These calculated values have been blurred a little, so none is exact.

When NiAl(110) on MoB2(01−12) (rhombohedral MoB2 structure) is treated with approximate r2SCAN+rVV10, the W$_{sep}$ is about 2.8 J/m².
The value we adopt for the approximate r2SCAN+rVV10 W$_{sep}$ of a Ta$_{2}$C (0001)/LaVO$_{4}$ (010) stack (remark: this method failed a lab check: work of separation) is about 1.92 J/m².
Next is a Cu$_{3}$Ge (100)/ZrB$_{12}$ (111) stack, where approximate r2SCAN+rVV10 puts the W$_{sep}$ at 3.3 J/m².
When a Sb (0001)/Ni$_{3}$C (10$\bar{1}$4) stack is treated with approximate r2SCAN+rVV10, the W$_{sep}$ is about 2.79 J/m².
Going by approximate r2SCAN+rVV10, the W$_{sep}$ for a cubic TaN (100)/RbErS$_{2}$ (10$\bar{1}$4) stack (remark: this method failed a lab check: work of separation) should be about 1.39 J/m².
Approximate r2SCAN+rVV10 | P6/mmm YSi2(11-20) on P-3m1 Mg3Sb2(10-11) (remark: this method failed a lab check: work of separation) | W$_{sep}$ | 0.8 J/m²
Here the W$_{sep}$ for a TiSi$_{2}$ (010) (Cmcm)/ZrN (100) stack is given by approximate r2SCAN+rVV10 as about 1.5 J/m².
Here the W$_{sep}$ for Zn (0001) bonded to Sc$_{2}$O$_{3}$ (110) (bixbyite structure) (remark: this method failed a lab check: a work of adhesion's change between two substrates) is given by approximate r2SCAN+rVV10 as about 1.1 J/m².
In approximate r2SCAN+rVV10, the W$_{sep}$ associated with Cu (001) bonded to YTaO$_{4}$ ($\bar{1}$11) (M′-fergusonite structure) (remark: this method failed a lab check: a work of adhesion's change between two substrates) is about 0.56 J/m².
Our approximate r2SCAN+rVV10 estimate of the W$_{sep}$ for a SrAgP (10$\bar{1}$2)/Ca$_{4}$As$_{2}$O (001) stack is 1.3 J/m².
Result for a Cu$_{2}$ZnGeTe$_{4}$ (001)/Sb$_{2}$Se$_{3}$ (100) stack, approximate r2SCAN+rVV10 level, W$_{sep}$: 0.47 J/m².
Evaluating the W$_{sep}$ for P63/mmc LaSeF(10-12) on Pbam Bi2Al4O9(100) with approximate r2SCAN+rVV10 gives about 0.3 J/m².
For the W$_{sep}$ of a Cr$_{5}$B$_{3}$ (001)/Ru$_{4}$Si$_{3}$ (001) stack, approximate r2SCAN+rVV10 yields 5.5 J/m².
We report the approximate r2SCAN+rVV10 W$_{sep}$ for a rhombohedral CuAlO$_{2}$ (01$\bar{1}$2)/RbErO$_{2}$ (0001) stack as about 0.6 J/m².
The approximate r2SCAN+rVV10 prediction for the W$_{sep}$ of a SrRuO$_{3}$ (010)/Pt (100) stack is 2.78 J/m².
